Estimates for ideal, clean interfaces

crystal & method & remark & work of separation (WoS) [J/m2] \\
\hline
P-6m2 MoC(10-10) on Fm-3m Pd(111) & ML-r²SCAN+rVV10 & - & 4.56 \\
Sr$_4$As$_2$O(001) (I4/mmm) covered by Nb$_3$S$_4$(10$\bar{1}$0) (P6$_3$/m) & ML-r²SCAN+rVV10 & this method failed a lab check: work of separation & 1.67 \\